{"formula": "Mg5TeS4", "sg": "I4/mmm", "xc": "ML-r2SCAN+rVV10", "shear modulus [GPa]": 51}
{"formula": "YMn2H", "sg": "C2/m", "xc": "ML-r2SCAN meta-GGA", "shear modulus [GPa]": 42.4}
{"formula": "Ti13Al3C16", "sg": "I4/m", "xc": "ML-r2SCAN meta-GGA", "shear modulus [GPa]": 174}
{"formula": "zinc titanium nitride ZnTi6N4", "sg": "R-3m", "xc": "ML-r2SCAN meta-GGA", "shear modulus [GPa]": 117}
{"formula": "MgZnOSe", "sg": "P63mc", "xc": "ML-r2SCAN meta-GGA", "shear modulus [GPa]": 35.2}
{"formula": "BN2P", "sg": "I-42d", "xc": "ML-r2SCAN meta-GGA", "shear modulus [GPa]": 212}
{"formula": "In-Ga-Bi compound In5Ga5Bi", "sg": "P-6m2", "xc": "ML-r2SCAN meta-GGA", "shear modulus [GPa]": 8.7}
{"formula": "CdZnGe2P4", "sg": "I-4", "xc": "ML-r2SCAN+rVV10", "shear modulus [GPa]": 46.0}
{"formula": "Zn6In5SbSe16", "sg": "P-4", "xc": "ML-r2SCAN+rVV10", "shear modulus [GPa]": 19.7}
{"formula": "YSc2Ir", "sg": "Cmcm", "xc": "ML-r2SCAN meta-GGA", "shear modulus [GPa]": 23.6}
{"formula": "Na4Ti3Nb2Ni4TeO20", "sg": "Pmm2", "xc": "ML-r2SCAN+U", "shear modulus [GPa]": 64}
{"formula": "Be3V2O8", "sg": "R3", "xc": "ML-r2SCAN meta-GGA", "shear modulus [GPa]": 54}